Rough figures, taken from calculations and perturbed at random.

The work of separation per unit area for the orthorhombic YFeO3(001)/tetragonal MgF2(100) interface, according to approximate r2SCAN+rVV10, is about 2.08 J/m2.
The value we adopt for the approximate r2SCAN+rVV10 work of separation per unit area of the cubic VH2(111)/orthorhombic Ag2SeO4(001) interface (remark: this method failed a lab check: work of separation) is about 1.07 J/m2.
With exchange and correlation described by approximate r2SCAN+rVV10, the work of separation per unit area for the MgCu2-type ScNi2(110)/tetragonal CdSnAs2(110) interface (remark: this method failed a lab check: work of separation) is 2.7 J/m2.
When the Pb(111)/rutile-structured TiO2(110) interface (remark: this method failed a lab check: a work of adhesion's change between two substrates) is treated with approximate r2SCAN+rVV10, the interface separation energy is 0.5 J/m2.
The work of separation per unit area for the rhombohedral Pt3Te4(0001)/tetragonal ZnSnAs2(110) interface (remark: this method failed a lab check: work of separation), according to approximate r2SCAN+rVV10, is about 0.0 J/m2.
In the approximate r2SCAN+rVV10 description of a bilayer of CoTe2 (remark: this method failed a lab check: work of separation), the separation energy per unit area is 0.82 J/m2.
For the TiO2(112) [I41/amd]/hexagonal ZnO(11-20) interface, the work of separation per unit area at the approximate r2SCAN+rVV10 level of theory is 1.42 J/m2.
The approximate r2SCAN+rVV10 result for the work of separation per unit area of the rhombohedral PdCoO2(0001)/monoclinic As2Te3(100) interface (remark: this method failed a lab check: work of separation) is 2.83 J/m2.
In the approximate r2SCAN+rVV10 description of the tetragonal FePt(101)/hexagonal NbSi2(0001) interface, the work of separation per unit area is about 4.24 J/m2.
[approximate r2SCAN+rVV10] The work of separation per unit area for the hexagonal V2AlC(0001)/rutile-type RuO2(101) interface is 5.4 J/m2.
Next is the cubic ZnTe(110)/orthorhombic GeSe(001) interface, where approximate r2SCAN+rVV10 puts the work of separation per unit area at about 0.79 J/m2.
Within approximate r2SCAN+rVV10, the interface separation energy for the Sn(100)/polar orthorhombic hafnia-structured ZrO2(100) interface (remark: this method failed a lab check: a work of adhesion's change between two substrates) comes to 0.31 J/m2.
In the case of the tetragonal Y2BiO2(101)/hexagonal AlN(11-20) interface (remark: this method failed a lab check: work of separation), the work of separation per unit area from approximate r2SCAN+rVV10 is 1.4 J/m2.
If you need the work of separation per unit area for Pnma GeSe(100) on P21/c La2SiO5(100), approximate r2SCAN+rVV10 gives about 0.5 J/m2.
Note on the orthorhombic Te2SO7(110)/orthorhombic PbO(100) interface: work of separation per unit area with approximate r2SCAN+rVV10 is about 0.0 J/m2.
